Output of a DFT surrogate for possibly hypothetical materials.

ML-r²SCAN+rVV10 run on amorphous N69Al31 oxynitride with 57% N (remark: a learned potential made the glass) finished: ρ = 3.12 g/cm^3
ML-r2SCAN run on Ti3SiCu2 (P63/mmc), (10-10) surface finished: r²SCAN adsorption energy of CO = -2.85 eV